Estimated by a model fitted to DFT

A Li–N defect pair (Li$_{Hf}$–N$_{i}$) in m-hafnium oxide was studied in ML-predicted hybrid DFT (HSE06), where its binding energy E$_{b}$ for (Li$_{Hf}$-N$_{i}$)$^{3+}$ from Li$_{Hf}^{0}$ + N$_{i}^{3+}$ (> 0 is attractive) equals 2.54 eV.
Within estimated hybrid DFT (HSE06), C on Ga's site next to interstitial Fe in beta-Ga2O3 (C2/m) is found to have a binding energy E$_{b}$ for (C$_{Ga}$-Fe$_{i}$)$^{3+}$ from C$_{Ga}^{+}$ + Fe$_{i}^{2+}$ (> 0 is attractive) of 0.41 eV.
A P–vacancy defect pair (P$_{Se}$–V$_{Se}$) in zinc blende ZnSe was studied in ML-estimated hybrid DFT (HSE06), where its binding energy E$_{b}$ for Fermi level at the valence band maximum (> 0 is attractive) equals 0.3 eV.
Interstitial Mn next to interstitial Na in 4H-SiC (P63mc) was studied in ML-hybrid DFT (HSE06), where its binding energy E$_{b}$ for neutral defects (> 0 is attractive) equals 0.88 eV.
Within ML-hybrid DFT (HSE06), a Re–Cr defect pair (Re$_{Zr}$–Cr$_{i}$) in monoclinic zirconia is found to have a binding energy E$_{b}$ for (Re$_{Zr}$-Cr$_{i}$)$^{4+}$ from Re$_{Zr}^{2+}$ + Cr$_{i}^{2+}$ (> 0 is attractive) of -0.42 eV.
Be on Al's site next to Re on Al's site in wurtzite AlN (P63mc) was studied in ML-hybrid DFT (HSE06), where its binding energy E$_{b}$ for (Be$_{Al}$-Re$_{Al}$)$^{2-}$ from Be$_{Al}^{-}$ + Re$_{Al}^{-}$ (> 0 is attractive) equals -0.35 eV.
Within ML-hybrid DFT (HSE06), Na on Si's site next to interstitial O in α-quartz SiO2 (P3221) is found to have a binding energy E$_{b}$ for (Na$_{Si}$-O$_{i}$)$^{3-}$ from Na$_{Si}^{3-}$ + O$_{i}^{0}$ (> 0 is attractive) of 1.12 eV.
Within surrogate hybrid DFT (HSE06), an As–Ni defect pair (As$_{O}$–Ni$_{Al}$) in α-alumina (R$\bar{3}$c) is found to have a binding energy E$_{b}$ for Fermi level at the valence band maximum (> 0 is attractive) of 1.31 eV.